About these data: all values are estimated by a machine-learned model of the named method and are neither calculated nor measured. Some random noise has been added.

The estimated HSE E_bind for neutral defects (energy released on pairing) for P on O's site next to interstitial Li in HfO2 (Pca21) is 3.2 eV.
The value we adopt for the estimated HSE binding energy (positive if they attract) (between neutral defects) of an interstitial vanadium atom complexed with Sb at the Ge position in rutile GeO₂ is -0.6 eV.
In this work, the binding energy (positive if they attract) (between neutral defects) for a Zr interstitial defect complexed with a vacant P site in GaP at the estimated HSE level is about 2.7 eV.
The estimated HSE binding energy Eb (neutral pair from neutral constituents, positive = bound) for interstitial Cl next to interstitial vanadium in zinc-blende CdTe (F-43m) is 2.2 eV.
